Machine-learning estimates, not calculations

At the surrogate HSE level, a pair made of iron on the hafnium site and yttrium on the hafnium site in monoclinic HfO₂ shows a binding energy E_b (energy cost of separating the pair) for Fermi level at the host's own trapped hole's level of 0.34 eV.